ML-r²SCAN+rVV10 gives a tetragonal Pb2ZrTiO6(100) [perovskite (110)]/cubic ZrO2(111) stack (remark: this method failed a lab check) a separation work of 2.05 J/m2. ML-r²SCAN+rVV10 gives a SiC(111)B (F-43m)/zircon-type CaCrO4(101) stack (remark: this method failed a lab check) a separation work of 1.95 J/m2. ML-r²SCAN+rVV10 predicts that an orthorhombic CaAg(111)/rhombohedral GeSb2Te4(0001) stack (remark: this method failed a lab check) has a separation work of 1.08 J/m2. ML-r²SCAN+rVV10 predicts that F-43m BP(110) on Cmcm Ca3VN3(010) (remark: this method failed a lab check) has a separation work of 0.85 J/m2.